Estimates from a network trained on simulations (not calculations)

| Compound | Symmetry | System | Method | Remark | Result |
|---|---|---|---|---|---|
| strontium platinum silicide (SrPt4Si2) | Pnma | (210) face | ML-r2SCAN | - | E_vac − E_F 3.9 eV |
| intermetallic WIr | Pmma | neutral W vacancy, tungsten chemical potential at its upper limit | ML-r2SCAN | - | defect formation enthalpy ΔH_f 3.3 eV |
| lithium lanthanum bismuth sulfide (Li2La3Bi3S10) | I4/mcm | - | ML-r2SCAN | - | G 29 GPa |
| (101)-oriented intermetallic Ti3Fe2Rh surface | P4/mmm | - | ML-r2SCAN | - | H adsorption energy (r2SCAN) -1.0 eV |
| monolayer antimonene in contact with Zr(0001) | - | - | ML-r2SCAN+rVV10 | - | work of separation without relaxation 2.4 J/m² |
| GeO4Sr2 | Pna2_1 | N-for-O substitution | ML-HSE06 | further charges may be stable | (0/-1) charge transition level above the VBM 2.7 eV |
| amorphous Ge19Sc14Te44S23 | - | - | ML-r2SCAN | a learned potential made the glass | ε(0) 20 |
| Ag(111) on MoC(10−11) (tungsten carbide structure) | - | - | ML-r2SCAN+rVV10 | this method failed a lab check | work of separation W_sep 2.3 J/m² |
| interface of Cd0.4375Hg0.5625Se with Al0.25In0.75As, pseudomorphic on ZnTe(001) | - | - | ML-HSE06 + SOC | this method failed a lab check | hole barrier from the first layer into the second layer -0.3 eV |
| interface of β-Ga1.25Al0.75O3 with β-AlGa0.5In0.5O3, pseudomorphic on β-Al0.5Ga1.5O3(−201) | - | - | an ML model of a dielectric-dependent hybrid + SOC | this method failed a lab check | electron barrier from the first layer into the second layer -0.4 eV |
| zirconium lanthanum carbide (ZrLaC) | F222 | - | ML-r2SCAN, quasi-harmonic to first order | - | r²SCAN orientation-averaged coefficient of linear thermal expansion at room temperature 6 ppm/°C |
| Al27Ba3Ir4N6Ti2 | P6/mmm | migration of the Ba vacancy, path: the easiest | ML-r2SCAN on a learned potential's paths | - | diffusion barrier 2.3 eV |